According to ML-r²SCAN, W₈₈Si₁₂ metallic glass (remark: a learned potential made the glass) has a ΔE_form of 0.31 eV atom⁻¹. At the ML-r²SCAN+rVV10 level, La₉₄C₆ metallic glass (2.326 g/cc) (remark: a learned potential made the glass) shows a ΔE_form of 0.09 eV atom⁻¹. According to ML-r²SCAN+rVV10, amorphous Ta75Ag19Bi6 oxide (remark: a learned potential made the glass) has a ΔE_form of -2.73 eV atom⁻¹. According to ML-r²SCAN+rVV10, a-Ge₁₉As₁₁Se₅₁S₁₉ (remark: a learned potential made the glass) has a ΔE_form of -0.14 eV atom⁻¹. According to ML-r²SCAN+rVV10, a-In₆Ge₁₁Se₈₃ (remark: a learned potential made the glass) has a ΔE_form of -0.09 eV atom⁻¹. At the ML-r²SCAN+rVV10 level, a-(HfO₂)₀.₅₉(ZrO₂)₀.₂₁₉(Al₂O₃)₀.₀₉₃(SiO₂)₀.₀₉₈ (remark: a learned potential made the glass) shows a ΔE_form of -3.56 eV atom⁻¹. At the ML-r²SCAN+rVV10 level, a-(SiO₂)₀.₈₁(P₂O₅)₀.₁₉ (remark: a learned potential made the glass) shows a ΔE_form of -2.72 eV atom⁻¹. At the ML-r²SCAN level, Co₈₁Sc₁₁Ge₈ metallic glass (remark: a learned potential made the glass) shows a ΔE_form of -0.02 eV atom⁻¹. At the ML-r²SCAN+rVV10 level, a-(TiO₂)₀.₆₀₆(Bi₂O₃)₀.₂₁₂(MgO)₀.₁₈₂ (remark: a learned potential made the glass) shows a ΔE_form of -2.63 eV atom⁻¹. According to ML-r²SCAN+rVV10, a-K₀.₆₁Hf₀.₃₉O₀.₇₈₉N₀.₁₉₇ (remark: a learned potential made the glass) has a ΔE_form of -2.45 eV atom⁻¹. At the ML-r²SCAN+rVV10 level, a-(Ta₂O₅)₀.₄₀₈(HfO₂)₀.₂₆₈(SiO₂)₀.₁₆₉(GeO₂)₀.₁₅₅ (remark: a learned potential made the glass) shows a ΔE_form of -3.00 eV atom⁻¹. According to ML-r²SCAN+rVV10, a-Si₀.₈₃B₀.₁₇O₀.₆₉₄N₀.₈₁₄ (remark: a learned potential made the glass) has a ΔE_form of -1.78 eV atom⁻¹. At the ML-r²SCAN+rVV10 level, amorphous Zr56Mg36La8 oxynitride with 39% N (remark: a learned potential made the glass) shows a ΔE_form of -2.61 eV atom⁻¹. According to ML-r²SCAN+rVV10, a-Hf₀.₈₃La₀.₁₁Bi₀.₀₆O₀.₈₂₂N₀.₇₂₉ (remark: a learned potential made the glass) has a ΔE_form of -2.68 eV atom⁻¹. According to ML-r²SCAN+rVV10, a-(HfO₂)₀.₆₄₉(Ta₂O₅)₀.₂₀₃(K₂O)₀.₁₀₈(Al₂O₃)₀.₀₄₁ (remark: a learned potential made the glass) has a ΔE_form of -3.35 eV atom⁻¹. At the ML-r²SCAN+rVV10 level, a-Te₆₀S₄₀ (at.%) (remark: a learned potential made the glass) shows a ΔE_form of 0.14 eV atom⁻¹. At the ML-r²SCAN+rVV10 level, amorphous Si71Al15La14 oxynitride with 80% N (remark: a learned potential made the glass) shows a ΔE_form of -1.59 eV atom⁻¹. According to ML-r²SCAN+rVV10, a-(Bi₂O₃)₀.₂₆₆(PbO)₀.₄₅₆(TiO₂)₀.₂₇₈ (remark: a learned potential made the glass) has a ΔE_form of -1.82 eV atom⁻¹. According to ML-r²SCAN+rVV10, amorphous Ge65In13S12Te10 (remark: a learned potential made the glass) has a ΔE_form of 0.01 eV atom⁻¹. According to ML-r²SCAN+rVV10, amorphous Lu84Al16 oxide (remark: a learned potential made the glass) has a ΔE_form of -3.64 eV atom⁻¹. At the ML-r²SCAN+rVV10 level, a-Sb₂₂Te₃₃S₄₅ (remark: a learned potential made the glass) shows a ΔE_form of -0.03 eV atom⁻¹. According to ML-r²SCAN+rVV10, amorphous Si50W36Ho14 oxynitride with 32% N (remark: a learned potential made the glass) has a ΔE_form of -2.19 eV atom⁻¹. At the ML-r²SCAN+rVV10 level, a-(In₂O₃)₀.₄₉₃(WO₃)₀.₃₁₃(MgO)₀.₁₉₄ (remark: a learned potential made the glass) shows a ΔE_form of -2.04 eV atom⁻¹. According to ML-r²SCAN+rVV10, a-(GeO₂)₀.₈₃₂(MgO)₀.₁₅₂(Ga₂O₃)₀.₀₁₅ (remark: a learned potential made the glass) has a ΔE_form of -1.87 eV atom⁻¹. At the ML-r²SCAN+rVV10 level, a-(GeO₂)₀.₇(HfO₂)₀.₂₆(SrO)₀.₀₄ (remark: a learned potential made the glass) shows a ΔE_form of -2.28 eV atom⁻¹. According to ML-r²SCAN+rVV10, amorphous B66Si28C6 at 2.234 g/cm³ (remark: a learned potential made the glass) has a ΔE_form of 0.33 eV atom⁻¹. At the ML-r²SCAN+rVV10 level, a-(SnO₂)₀.₆₁₄(In₂O₃)₀.₁₆₃(Ga₂O₃)₀.₁₄₄(ZnO)₀.₀₇₈ (remark: a learned potential made the glass) shows a ΔE_form of -1.80 eV atom⁻¹. According to ML-r²SCAN+rVV10, a-(ZnO)₀.₅₁₂(In₂O₃)₀.₁₇₅(SnO₂)₀.₂₃₇(Ga₂O₃)₀.₀₇₅ (remark: a learned potential made the glass) has a ΔE_form of -1.73 eV atom⁻¹. At the ML-r²SCAN+rVV10 level, a-(SiO₂)₀.₉₁₉(La₂O₃)₀.₀₈₁ (remark: a learned potential made the glass) shows a ΔE_form of -3.09 eV atom⁻¹. According to ML-r²SCAN+rVV10, a-(SnO₂)₀.₇₆₅(In₂O₃)₀.₁₆(Ga₂O₃)₀.₀₄₉(Al₂O₃)₀.₀₂₅ (remark: a learned potential made the glass) has a ΔE_form of -1.82 eV atom⁻¹. At the ML-r²SCAN+rVV10 level, a-Si₀.₅₇Ca₀.₄₃O₀.₈₈₆N₀.₄₅₆ (remark: a learned potential made the glass) shows a ΔE_form of -2.53 eV atom⁻¹. According to ML-r²SCAN+rVV10, a-Zr₀.₉₁Mg₀.₀₉O₁.₅₁N₀.₂₆₇ (remark: a learned potential made the glass) has a ΔE_form of -3.28 eV atom⁻¹.